compound & symmetry & functional & remark & estimated least direct gap [eV] \\
\hline
trigonal ZnLu$_{6}$Sm$_{4}$SrO$_{17}$ & P31m, no. 157 & ML-r²SCAN & 4f levels left out & 3.88 \\
trigonal USrCsBr$_{6}$ & P$\bar{3}$1c, no. 163 & ML-r2SCAN+U+rVV10 & - & 2.55 \\
trigonal Fe$_{2}$Sc$_{4}$O$_{9}$ & P$\bar{3}$c1, no. 165 & ML-r2SCANh & - & 3.59 \\
rhombohedral Bi$_{2}$GeS$_{4}$ & R3m, no. 160 & ML-HSE06 & - & 0.82 \\
trigonal Pu$_{3}$SeBr$_{6}$Cl & P3m1, no. 156 & ML-r2SCAN+rVV10 & - & 0.57 \\
monoclinic BiDyTe$_{3}$ & Cm, no. 8 & ML-HSE06 & 4f levels left out & 1.46 \\
NaInP2Se6 & C2 & ML-r2SCAN+rVV10 & - & 1.86 \\
Cs2LiCuH4 & Fddd & ML-HSE06 & - & 3.06 \\
monoclinic V$_{2}$NpSrFr$_{2}$F$_{15}$ & P2/m, no. 10 & ML-r²SCAN & - & 0.77 \\
Mn6GeO8 & Fm-3m & ML-r²SCAN & - & 1.29 \\
triclinic magnesium arsenate & P1, no. 1 & ML-HSE06 & - & 5.47 \\
monoclinic Zn$_{3}$PBr$_{3}$ & Pm, no. 6 & ML-r2SCAN+rVV10 & - & 2.24 \\
orthorhombic GaZnCsF$_{6}$ & Imma, no. 74 & ML-HSE06 & - & 6.54 \\
triclinic Co$_{3}$MgHfOF$_{10}$ & P1, no. 1 & ML-r2SCAN+U & - & 3.30 \\
hexagonal Ge$_{2}$Se$_{2}$ & P$\bar{6}$2m, no. 189 & ML-r²SCAN & - & 0.76 \\
monoclinic YSr$_{2}$Ba$_{2}$CsAs$_{4}$ & C2, no. 5 & ML-LAK & - & 1.71 \\